* orthorhombic In2Pb3Bi2 in #58: ML-r²SCAN+rVV10 reflectance (dip in reflectance) 70.9 %
* cubic LaMgAgZn in #216: ML-r2SCAN reflectance (dip in reflectance) 43.3 %
* Hf3Zr3ZnSb2 in P-62m: ML-r2SCAN reflectance (dip in reflectance) 40.9 %
* WPd6In in P4/mmm: ML-r2SCAN reflectance (dip in reflectance) 60.6 %
* Y3Zr2Zn3 in Immm: ML-r2SCAN reflectance (dip in reflectance) 49.7 %
* tetragonal CaAu2Ga6 in #123: ML-r2SCAN reflectance (dip in reflectance) 74.9 %
* hexagonal La2RuIn3 in #194: ML-r2SCAN reflectance (dip in reflectance) 51.5 %
* orthorhombic V2CrIr5 in #55: ML-r2SCAN reflectance (dip in reflectance) 62.9 %
* trigonal Ge4Co2Cu3 in #164: ML-r2SCAN reflectance (dip in reflectance) 48.1 %
* CaLaNi2Sn4 in Amm2: ML-r2SCAN reflectance (dip in reflectance) 42.6 %
* tetragonal Cu4Pd4RuPt4Rh3 in #99: ML-r2SCAN reflectance (dip in reflectance) 67.0 %
* rhombohedral LaAl3Ge3 in #148: ML-r2SCAN reflectance (dip in reflectance) 42.9 %
* cubic TaPd4Ni in #216: ML-r2SCAN reflectance (dip in reflectance) 57.6 %
* tetragonal LaAu2FeZn in #129: ML-r2SCAN reflectance (dip in reflectance) 51.5 %
* orthorhombic Hf7Ti2AuCN6 in #59: ML-r2SCAN reflectance (dip in reflectance) 41.4 %
* Ba2ZrIn4Sn in I4/mmm: ML-r2SCAN reflectance (dip in reflectance) 52.5 %
* Sn6Sb4Te3As2 in P-3m1: ML-r²SCAN+rVV10 reflectance (dip in reflectance) 69.6 %
* tetragonal Ni4RuGa5 in #123: ML-r2SCAN reflectance (dip in reflectance) 38.5 %
* cubic Sc2RuPt in #225: ML-r2SCAN reflectance (dip in reflectance) 34.0 %
* hexagonal U6FeAl2 in #189: ML-r2SCAN reflectance (dip in reflectance) 60.6 %
* hexagonal Pd3NiGa3Ge2 in #189: ML-r2SCAN reflectance (dip in reflectance) 53.7 %
* orthorhombic Ba2ScTe in #63: ML-r²SCAN+rVV10 reflectance (dip in reflectance) 25.1 %
* Sc6Rh5Si in Immm: ML-r2SCAN reflectance (dip in reflectance) 31.1 %
* monoclinic V8ZnAgPd4 in #12: ML-r2SCAN reflectance (dip in reflectance) 56.7 %
* Na4Ta8Te5N15 in Pmma: ML-r²SCAN+rVV10 reflectance (dip in reflectance) 25.7 %
* orthorhombic Ca4La4RhAu2 in #38: ML-r2SCAN reflectance (dip in reflectance) 43.5 %
* tetragonal Ca2NiZn3Ge4 in #115: ML-r2SCAN reflectance (dip in reflectance) 45.2 %
* Y7Ta2Ni5GeAu3 in P3m1: ML-r2SCAN reflectance (dip in reflectance) 46.8 %
* AgIn6Ga2 in C2/m: ML-r2SCAN reflectance (dip in reflectance) 81.0 %
* monoclinic Y2Ti3Zn3Co2Cu10 in #8: ML-r2SCAN reflectance (dip in reflectance) 51.2 %
* Al16Cr3Fe21 in Pmmm: ML-r2SCAN reflectance (dip in reflectance) 48.7 %
* hexagonal Ni4ZnC2Te in #187: ML-r2SCAN reflectance (dip in reflectance) 39.7 %